# ML estimates for real and hypothetical materials

| formula | space group | theory | result |
|---|---|---|---|
| Nb dissolved in Al at 800 K | - | ML-r2SCAN meta-GGA | Gibbs energy of GB segregation -0.4 eV |
| LuHfC2 | P4/mmm, no. 123 | ML-r2SCAN meta-GGA | electron-phonon resistivity at 300 K 11 μΩ cm |